Surrogate-model predictions

Crystal & Symmetry & System & Method & Result \\
\hline
SnO2 & - & Y on Sn moving with a neighbouring V_Sn in charge state -5, rutile & ML-HSE06 & migration barrier 2.76 eV \\
MgO & Fm-3m & nitrogen migration by the interstitial mechanism, rock-salt, charge -3 & surrogate r2SCAN & kinetic barrier to long-range diffusion 2.05 eV \\
Y3Al5O12 & Ia-3d & migration of interstitial Pd, garnet, charge 0 & estimated r2SCAN & migration energy 0.61 eV \\
Sc2O3 & - & F on the O site paired with a O vacancy in charge state +1, bixbyite & ML-predicted HSE06 & activation energy for migration 2.37 eV \\
In2O3 & - & In-site Li with an adjacent In vacancy in the -5 charge state, bixbyite & ML-estimated HSE06 & migration barrier 1.54 eV \\
Ga2O3 & C2/m & vacancy-mediated iodine diffusion, β-phase, on O's site, paired with a vacancy of O, charge +1 & ML-predicted r2SCAN & energy barrier for diffusion (excluding formation) 3.74 eV \\
zinc-blende ZnSe & - & interstitial Sb [+1] & estimated r2SCAN & migration barrier 0.61 eV \\
hexagonal La2O3 & - & Te_O–V_O pair [-2] & surrogate HSE06 & diffusion barrier 3.23 eV \\
4H-SiC & - & Cl on the C site paired with a C vacancy with charge -2 & ML-estimated r2SCAN & migration barrier 3.71 eV \\
Si & Fd-3m & N migration by the interstitial mechanism, diamond-cubic, charge 0 & ML-predicted r2SCAN & diffusion barrier 0.86 eV \\
polar orthorhombic HfO2 & - & P_i [+1] & estimated r2SCAN & rate-limiting migration barrier 1.13 eV \\
ZnS & - & Ti substituting Zn and migrating via a Zn vacancy in charge state -2, zinc-blende & ML-predicted r2SCAN & diffusion barrier 1.6 eV \\
cuprite Cu2O & - & Br interstitial in the +3 charge state & ML-r2SCAN & migration barrier 0.72 eV \\
zinc-blende BAs & - & mobile interstitial Zr carrying total charge +2 & ML-r2SCAN & migration barrier 2.52 eV \\
CaF2 & - & Ta(i), q = +3, fluorite-type & ML-estimated r2SCAN & migration barrier 2.34 eV \\
NiSi2 & Fm-3m & Ga migration by the vacancy mechanism, fluorite-type, on Ni's site, paired with a vacancy of Ni & ML-predicted r2SCAN & long-range migration barrier 3.42 eV \\
HfZrO4 & Pc & interstitial Ta atom, q = +5, ordered ferroelectric & ML-estimated r2SCAN & long-range migration barrier 2.51 eV \\
TiO2 & P42/mnm & diffusing Cr interstitials [+2], rutile & ML-predicted HSE06 & rate-limiting migration barrier 1.23 eV \\
InP & - & I_P–V_P complex in the +3 charge state, zinc-blende & surrogate r2SCAN & energy barrier for diffusion (excluding formation) 2.47 eV \\
SnO & P4/nmm & interstitial Pd atoms [+1], tetragonal & ML-r2SCAN & migration energy 0.58 eV \\
SrTiO3 & I4/mcm & Ta(i) in charge state +3, tetragonal & surrogate HSE06 & migration barrier 2.17 eV \\
BN & - & Co_i in charge state +3, hexagonal & surrogate r2SCAN & rate-limiting migration barrier 0.69 eV \\
zinc-blende ZnTe & - & Ta_int in charge state 0 & ML-r2SCAN & kinetic barrier to long-range diffusion 1.43 eV \\
CoSi2 & Fm-3m & Fe on Si moving with a neighbouring V_Si, fluorite-type & ML-estimated r2SCAN & activation energy for migration 1.84 eV \\
CdTe & - & interstitial I atom in the -1 charge state, zinc-blende & ML-HSE06 & migration barrier 0.86 eV \\
GaP & F-43m & Si(Ga) diffusing via V(Ga), q = -2, zinc-blende & ML-predicted r2SCAN & hopping barrier for long-range diffusion 2.58 eV \\
ZrO2 & P42/nmc & -2 state of the interstitial Si atom, tetragonal & ML-estimated HSE06 & migration barrier 1.27 eV \\
aluminium arsenide (AlAs) & - & vanadium interstitial migration, q=+1 & ML-estimated r²SCAN & migration barrier 1.09 eV \\
orthorhombic YF3 & - & interstitial Ni atom [+1] & ML-predicted HSE06 & migration enthalpy 1.16 eV \\
ZnO & P63mc & +2 state of the Re interstitial, wurtzite & ML-r2SCAN & energy barrier for diffusion (excluding formation) 1.12 eV \\
HfSiO4 & I41/amd & C substituting O and migrating via a O vacancy [+2], zircon-type & ML-predicted r2SCAN & migration enthalpy 2.22 eV \\
Si3N4 & P63/m & Re migration by the interstitial mechanism, β-phase, charge 0 & ML-predicted HSE06 & hopping barrier for long-range diffusion 0.99 eV \\